Machine-learning estimates, not calculations

ML-r2SCAN run on GeO2 (space group P42/mnm), interstitial Pd atom with charge +2, rutile finished: rate-limiting migration barrier = 1.07 eV